{"formula": "Sr0.5Pb0.5Zr0.75Hf0.25O3/KTaO3 on PbZr0.75Ti0.25O3(001)", "xc": "an ML model of a dielectric-dependent hybrid + spin-orbit coupling", "remark": "this method failed a lab check", "conduction band offset of KTaO3 with respect to Sr0.5Pb0.5Zr0.75Hf0.25O3 [eV]": -1.44}
{"formula": "junction between Sr0.5Ba0.5TiO3 and BaTi0.75Hf0.25O3, coherently strained to (001)-oriented KNbO3", "xc": "an ML model of a dielectric-dependent hybrid + spin-orbit coupling", "remark": "this method failed a lab check", "conduction band offset of BaHf0.25Ti0.75O3 with respect to Ba0.5Sr0.5TiO3 [eV]": -0.08}
{"formula": "junction between BaSnO3 and KTaO3, coherently strained to (001)-oriented PbZr0.75Ti0.25O3", "xc": "an ML model of a dielectric-dependent hybrid + spin-orbit coupling", "remark": "this method failed a lab check", "conduction band offset of KTaO3 with respect to BaSnO3 [eV]": 0.67}
{"formula": "La0.5Bi0.5Ga0.75Sc0.25O3/NaTaO3 on KTa0.25Nb0.75O3(001)", "xc": "an ML model of a dielectric-dependent hybrid + spin-orbit coupling", "remark": "this method failed a lab check", "conduction band offset of NaTaO3 with respect to La0.5Bi0.5Ga0.75Sc0.25O3 [eV]": -0.62}
{"formula": "junction between SrHfO3 and Sr0.5Pb0.5Sn0.5Ti0.5O3, coherently strained to (001)-oriented Sr0.5Pb0.5Hf0.75Sn0.25O3", "xc": "an ML model of a dielectric-dependent hybrid + spin-orbit coupling", "remark": "this method failed a lab check", "conduction band offset of Sr0.5Pb0.5Sn0.5Ti0.5O3 with respect to SrHfO3 [eV]": -1.51}
{"formula": "junction between Ca0.5Pb0.5Hf0.5Ti0.5O3 and YIn0.5Sc0.5O3, coherently strained to (001)-oriented PbTiO3", "xc": "an ML model of a dielectric-dependent hybrid + spin-orbit coupling", "remark": "this method failed a lab check", "conduction band offset of YSc0.5In0.5O3 with respect to Ca0.5Pb0.5Hf0.5Ti0.5O3 [eV]": 2.16}
{"formula": "β-AlGaO3/β-Al1.5In0.5O3 on β-Ga2O3(010)", "xc": "an ML model of a dielectric-dependent hybrid + spin-orbit coupling", "remark": "this method failed a lab check", "conduction band offset of β-Al1.5In0.5O3 with respect to β-AlGaO3 [eV]": -0.29}
{"formula": "junction between β-Ga0.75Al1.25O3 and β-Ga1.5Al0.5O3, coherently strained to (010)-oriented β-Al2O3", "xc": "an ML model of a dielectric-dependent hybrid + spin-orbit coupling", "remark": "this method failed a lab check", "conduction band offset of β-Al0.5Ga1.5O3 with respect to β-Al1.25Ga0.75O3 [eV]": -0.90}